Calculated results with some random noise added

- HfZrO4 (space group Pc), complex of substitutional Si on the Hf site and Ga substituting for Hf at nearest-neighbour separation, an ordered alloy: approximate HSE06 (remark: some electrons of Ga_Hf–Si_Hf(-3) may be the host's own; some electrons of Si_Hf(-2) may be the host's own) fixed-charge binding energy (q = -3) 0.18 eV
- C-type Sc2O3, single Si atom replacing Sc and the Mg-on-Sc substitution on neighbouring sites: approximate HSE06 binding energy (positive if they attract) (between neutral defects) 4.88 eV
- monoclinic HfO2 (space group P21/c), S on O's site next to interstitial F: approximate HSE06 (remark: S_O–F_i can rearrange into a lower defect; the host may rearrange around F_i(0); F_i can rearrange into a lower defect) defect-pair binding energy for S_O(+2) + F_i(0) → S_O–F_i(+2) 2.72 eV
- B1 MgO, N on O's site next to a vacancy of Mg: approximate HSE06 (remark: N_O–v_Mg(+3) can rearrange into a lower defect; N_O–v_Mg can rearrange into a lower defect) charge-conserving binding energy for N_O(+3) + v_Mg(0) → N_O–v_Mg(+3) 5.39 eV
- β-Ga2O3, complex of aluminum replacing a gallium atom and silicon replacing a gallium atom: approximate HSE06 binding energy at E_F = the host's own trapped hole's level -0.49 eV
- 4H-SiC, B substituting for C adjacent to O at an interstitial site: approximate HSE06 pair binding energy at total charge +2 3.14 eV
- bulk 2H-WSe2, Mo on W's site next to O on Se's site: approximate HSE06 binding energy in the neutral charge state 0.03 eV
- cubic AlAs, O substituting for As as a nearest neighbour of a vacant Al site: approximate HSE06 (remark: v_Al can rearrange into a lower defect) binding energy (positive if they attract) (O_As(+1) + v_Al(-2) → O_As–v_Al(-1)) 1.99 eV
- rutile GeO2, Si on Ge's site next to a vacancy of Ge: approximate HSE06 (remark: Si_Ge–v_Ge can rearrange into a lower defect; v_Ge can rearrange into a lower defect) reaction energy gain for Si_Ge(0) + v_Ge(-3) → Si_Ge–v_Ge(-3) 0.72 eV
- diamond cubic Si (space group Fd-3m), complex of interstitial carbon and an extra, interstitial oxygen atom: approximate HSE06 binding energy, neutral complex from neutral partners 1.31 eV
- wurtzite ZnO (space group P63mc), In_Zn-Mg_Zn complex: approximate HSE06 binding energy at E_F = the conduction band's bottom 0.21 eV
- hafnon, HfSiO4, Al_Si substitutional defect as a nearest neighbour of the Al_Si substitutional defect: approximate HSE06 binding energy (positive if they attract) (Al_Si(0) + Al_Si(0) → Al_Si–Al_Si(0)) 1.11 eV
- wurtzite GaN, nearest-neighbor pair of lithium at a gallium site and germanium in place of one gallium atom: approximate HSE06 fixed-charge binding energy for Ge_Ga(+1) + Li_Ga(-2) → Ge_Ga–Li_Ga(-1) 1.26 eV
- InGaZnO4 (space group P2/m), F_i defect in the first coordination shell of W at a site normally held by In, an ordered alloy: approximate HSE06 (remark: F_i can rearrange into a lower defect) association energy for W_In(+2) + F_i(-1) → W_In–F_i(+1) 1.1 eV
- ZrSiO4 (space group I41/amd), F on O's site next to interstitial H: approximate HSE06 pair binding energy for a Fermi level at the valence band's top -0.07 eV
- β-Si3N4, 1NN complex of an interstitial O atom with B occupying one Si site: approximate HSE06 (remark: the host may rearrange around B_Si–O_i(-3); B_Si–O_i can rearrange into a lower defect; the host may rearrange around O_i(-2)) binding energy with the Fermi level at the conduction band's bottom -0.46 eV
- zinc-blende ZnTe, single Te vacancy next to Al on the Zn sublattice: approximate HSE06 (remark: the host may rearrange around Al_Zn–v_Te(-1); Al_Zn–v_Te can rearrange into a lower defect; v_Te can rearrange into a lower defect) equilibrium binding energy at the conduction band's bottom 1.74 eV
- alpha-Al2O3, H atom at an interstitial site beside Ca replacing an Al atom: approximate HSE06 complex binding energy for total charge +2 -0.04 eV
- zinc-blende GaAs, C substituting for As and the Ga monovacancy on neighbouring sites: approximate HSE06 (remark: C_As–v_Ga(0) can rearrange into a lower defect; the host may rearrange around C_As–v_Ga(0); C_As–v_Ga can rearrange into a lower defect; v_Ga can rearrange into a lower defect) E_B (neutral) -0.46 eV
- zinc-blende InP (space group F-43m), nearest-neighbor pair of a missing P atom and Mg on the In site: approximate HSE06 binding energy (positive if they attract) (Fermi level at the valence band's top) 1.19 eV
- h-BN (space group P63/mmc), vacancy of B next to a vacancy of N: approximate HSE06 (remark: the host may rearrange around v_B–v_N(+2); v_B can rearrange into a lower defect) energy gain upon v_B(0) + v_N(+1) + h⁺ → v_B–v_N(+2) 3.84 eV
- zinc-blende ZnSe, Cl on Se's site next to a vacancy of Se: approximate HSE06 (remark: the host may rearrange around Cl_Se–v_Se(0)) neutral-state association energy 0 eV
- monoclinic ZrO2 (space group P21/c), interstitial hydrogen beside aluminum in place of one zirconium atom: approximate HSE06 fixed-charge binding energy for Al_Zr(-1) + H_i(-1) → Al_Zr–H_i(-2) -0.07 eV
- zinc-blende ZnS (space group F-43m), vacant S site directly beside an empty Zn lattice site: approximate HSE06 (remark: the host may rearrange around v_S–v_Zn(+2); the host may rearrange around v_Zn(+1)) binding energy (Fermi level at the valence band's top) 1.2 eV
- bixbyite In2O3, 1NN complex of a single Hf atom replacing In with one Mg atom in place of a host In atom: approximate HSE06 binding energy, neutral complex from neutral partners 2.76 eV
- fluorite CaF2, nearest-neighbour pair of the O-on-F substitution and substitutional Na on the Ca site: approximate HSE06 reaction energy gain for Na_Ca(-1) + O_F(0) → Na_Ca–O_F(-1) -0.08 eV
- tetragonal rutile SnO2, In_Sn substitutional defect next to the H_i defect: approximate HSE06 Fermi-level-dependent binding energy at the valence band's top 0.16 eV
- w-AlN, one O atom in place of a host N atom paired with the Mg_Al substitutional defect at nearest-neighbour distance: approximate HSE06 neutral-state association energy 5.46 eV